Learned estimates of DFT results (not first-principles results)

Formula; Space group; System; Functional; k_L (no isotope scattering) [W/(m·K)]
Pb2CoTeO6; P-1; evaluated at temperature T = 300 K; ML-r²SCAN+U; 1.21